Machine-learning estimates, not calculations

InP, sodium substituting for indium paired with a phosphorus vacancy defect; ML-estimated HSE06; binding energy (Fermi energy at mid-gap, positive if bound) 1.47 eV